Values estimated by a neural network for possibly hypothetical materials (not first-principles results):

crystal & functional & remark & n-type SBH [eV] \\
\hline
PtSn$_{4}$/Si(110) interface & ML-r2SCAN with HSE06 band edges & this method failed a lab check & 0.70 \\
NbZn3 on c-BN(110) & ML-r2SCAN with HSE06 band edges & this method failed a lab check & 2.84 \\
Pt$_{2}$Si/InAlAs$_{2}$(110) interface & ML-r2SCAN with HSE06 band edges & this method failed a lab check & 0.58 \\
Y$_{5}$Si$_{3}$/AlGaN$_{2}$(10$\bar{1}$0) interface & ML-r2SCAN with HSE06 band edges & this method failed a lab check & 1.68 \\
RhO$_{2}$/AlGaAs$_{2}$(001) interface & ML-r2SCAN with HSE06 band edges & this method failed a lab check & 1.51 \\
Hf$_{2}$Pd/Ge(001) interface & ML-r2SCAN with HSE06 band edges & this method failed a lab check & 0.44 \\
MoNi$_{3}$/AlAs(001) interface & ML-r2SCAN with HSE06 band edges & this method failed a lab check & 0.99 \\
Ru$_{2}$B$_{3}$/AlGaSb$_{2}$(001) interface & ML-r2SCAN with HSE06 band edges & this method failed a lab check & 0.43 \\
Be$_{5}$Au/O-terminated diamond(001) interface & ML-r2SCAN with HSE06 band edges & this method failed a lab check & 2.67 \\
NbSn$_{2}$/diamond(110) interface & ML-r2SCAN with HSE06 band edges & this method failed a lab check & 4.27 \\
PdCu/SiGe(001) interface & ML-r2SCAN with HSE06 band edges & this method failed a lab check & 0.72 \\
IrO2 on diamond(111) & ML-r2SCAN with HSE06 band edges & this method failed a lab check & 4.19 \\
CuAl/CdTe(001) interface & ML-r2SCAN with HSE06 band edges & this method failed a lab check & 0.24 \\
YIn3 on InAs(001) & ML-r2SCAN with HSE06 band edges & this method failed a lab check & -0.72 \\
VSn$_{2}$/H-terminated diamond(111) interface & ML-r2SCAN with HSE06 band edges & this method failed a lab check & 4.82 \\
Nb$_{3}$Au$_{2}$/H-terminated diamond(001) interface & ML-r2SCAN with HSE06 band edges & this method failed a lab check & 4.91 \\